Estimated by a model fitted to DFT

- TiB2(0001) [P6/mmm] with a ZrRh3(110) [Pm-3m] overlayer: ML-estimated r2SCAN+rVV10 work of separation (WoS) 5.94 J m-2
- Rh(001) on Si-ended La2SiO5(010) (X1 oxyorthosilicate structure): ML-estimated r2SCAN+rVV10 (remark: this method failed a lab check: a work of adhesion's change between two substrates) interfacial cleavage energy 1.18 J m-2
- Ni2B(101) [I4/mcm] with a Mo2N(100) [I4_1/amd] overlayer: ML-estimated r2SCAN+rVV10 work of separation (WoS) 3.72 J m-2
- CdO(100) [Fm-3m] with a SrBi2Ta2O9(100) [Cmc2_1] overlayer: ML-estimated r2SCAN+rVV10 work of separation (WoS) 1.54 J m-2